Properties predicted by machine learning for real and hypothetical materials (not simulated directly).

When amorphous Pr0.9Al0.1O1.5 on GaN is calculated with ML-r2SCAN with hybrid band edges (remark: a learned potential made the glass; this method failed a lab check; 4f levels left out), the electron injection barrier is 1.58 eV.